Compound	Space group	System	Functional	Remark	Result
ScAg5Se4	P2/c	-	ML-r2SCAN meta-GGA	-	electronic contribution to the dielectric constant from r2SCAN 10.8
Nb6WV	No. 38	-	ML-r2SCAN meta-GGA	-	ΔE_f 0.02 eV per atom
elpasolite Cs2NaErCl6	-	substitutional O impurity at the Cl site (O_Cl)	ML-r2SCAN+rVV10 with HSE06 band edges	further charges may be stable; 4f levels left out	acceptor ionization energy (0/-) 2.46 eV
a-Se29Ge31Te40	-	-	ML-r2SCAN+D3	a learned potential made the glass	formation energy E_f -0.03 eV per atom
amorphous Y62Al38 oxide	-	-	ML-r2SCAN+rVV10	a learned potential made the glass	ΔE_f -3.62 eV per atom
Zr2Si in contact with diamond(110)	-	-	ML-r2SCAN meta-GGA	-	interfacial energy 3.61 J/m^2
Na3AlAs2 (001) surface	No. 72	from the bulk band edges	ML-HSE06 hybrid DFT	-	ionization energy 3.07 eV
Au2InAlSe4 (101) surface	No. 82	-	ML-r2SCAN+rVV10	-	surface energy per unit area 0.35 J/m^2